Approximate values from a learned model for known or invented materials:

We ran ML-r²SCAN on Sr2CdPN [Cmc21] and found that its (k_t²)_max is 2.25 %.

When MgIr2O6 [P4_2/mnm] is calculated with ML-r²SCAN, the interband imaginary permittivity ε″ at 0.5 eV is 31.5.

When AgAlCr4S8 [F-43m] is calculated with ML-r²SCAN+rVV10, the energy offset ΔE to the next same-spin valence band is 0.000 eV.

We ran ML-r²SCAN shifted to the HSE06 gap on Gd3GaS6 [Cmc21] and found that its Abbe number is 13.9.

We ran ML-r²SCAN on La3Zr4Al4 [Immm] and found that its reflectance at 650 nm is 57.1 %.

When C22H28CoN2O10 [P-1] is calculated with ML-r²SCAN+rVV10, the B is 17 GPa.

We ran ML-HSE06 on InAlVF6 [P312] and found that its double refraction is 0.013.

We ran ML-r²SCAN on Co2ZrMo8 [C2/m] and found that its N(EF) with SOC is 0.622 per eV per atom.

We ran ML-r²SCAN on Ti9InMo3Se19 [Cmmm] and found that its net magnetization is 0.002 μ_B/atom.

When Ba3Fe2O6 [I4/mmm] is calculated with ML-r²SCAN shifted to the HSE06 gap + spin-orbit coupling, the static electronic birefringence is 0.084.

We ran ML-r²SCAN on SrAgAsS3 [P213] and found that its Ranganathan–Ostoja-Starzewski anisotropy index is 0.29.

When La4Hf2NbFeAg [P4mm] is calculated with ML-r²SCAN, the crystal binding energy relative to isolated atoms is 4.70 eV per atom.

We ran ML-r²SCAN+U on ScTi4TlV2O12 [P-1] (T/K = 300) and found that its percentage contribution of tunneling to thermal conductivity is 15.4.

When K3ScP2O8 [P-3m1] is calculated with ML-r²SCAN, the Debye temperature (ΘD) is 520 K.

We ran ML-r²SCAN+U on Be2V6ZnO12 [P2/m] and found that its volume is 9.70 Å³/atom.

We ran ML-r²SCAN on CrNi2Pd9 [P4/mmm] and found that its RMS Fermi velocity is 2.85 ×10⁵ m/s.

We ran ML-r²SCAN on BaSrH3I [P4_2/mbc] and found that its density of states effective mass for electrons is 0.81 mₑ.

We ran ML-r²SCAN+rVV10 on Na3TeI [R3] and found that its volume is 32.7 Å³/atom.

When ZrVAu4 [P4/mmm] is calculated with ML-r²SCAN, the Q_LSP (−ε′/ε″) at 633 nm is 0.03.

When Cs16SeO7 [P-62c] is calculated with ML-r²SCAN+rVV10, the me* along c is 0.41 mₑ.

We ran ML-r²SCAN+U shifted to the HSE06 gap on YInMo2O8 [C222] and found that its refractive-index anisotropy at 589 nm is 0.099.

We ran ML-r²SCAN+rVV10 on InSbSe2 [P2_1/m] and found that its energy of the lowest plasmon mode is 15.4 eV.

We ran ML-HSE06 + spin-orbit coupling on the interface of CdS0.375Se0.5625Te0.0625 with AlxGa1−xSb (x = 0.3125) on GaSb(110) and found that its predicted energy gap of CdS0.375Se0.5625Te0.0625 is 1.40 eV.

When W66Zr34 glass (at.%) is calculated with ML-r²SCAN (remark: a learned potential made the glass), the average atomic coordination is 12.8.